# ML estimates for known or invented materials

Within ML-r2SCAN, a TaRu contact on diamond(100) is found to have an interfacial energy of 3.5 J m⁻².

an YGa6 contact on AlGaN2(10-10) was studied in ML-r2SCAN, where its interfacial energy equals 0.9 J m⁻².

Within ML-r2SCAN, a ZrOs2 contact on 3C-SiC(100) is found to have an interfacial energy of 1.6 J m⁻².

Within ML-r2SCAN, Ni3B on β-Ga2O3(001) is found to have an interfacial energy of 1.9 J m⁻².

Within ML-r2SCAN, an YIn3 contact on AlAs(001) is found to have an interfacial energy of 0.3 J m⁻².

a ZrAg contact on Ge(111) was studied in ML-r2SCAN, where its interfacial energy equals -0.8 J m⁻².

Within ML-r2SCAN, a TiGa3 contact on ZnSe(001) is found to have an interfacial energy of 0.8 J m⁻².

Within ML-r2SCAN, a PdCoO2 contact on F-terminated diamond(110) is found to have an interfacial energy of -5.2 J m⁻².

Within ML-r2SCAN, a Ta3B4 contact on Ge(110) is found to have an interfacial energy of 1.6 J m⁻².

Within ML-r2SCAN, Nb3Sb on Si(110) is found to have an interfacial energy of 0.5 J m⁻².

Within ML-r2SCAN, a ScPd contact on Ga2AsP(001) is found to have an interfacial energy of 0.0 J m⁻².

Within ML-r2SCAN, Zr3Si2 on diamond(001) is found to have an interfacial energy of 3.7 J m⁻².

Within ML-r2SCAN, a Rh contact on 4H-SiC(000-1) is found to have an interfacial energy of -0.5 J m⁻².

an AuCu3 contact on diamond(110) was studied in ML-r2SCAN, where its interfacial energy equals 4.5 J m⁻².

Within ML-r2SCAN, IrSi on AlGaN2(10-10) is found to have an interfacial energy of 1.7 J m⁻².

Within ML-r2SCAN, Sn4As3 on Si(001) is found to have an interfacial energy of 0.6 J m⁻².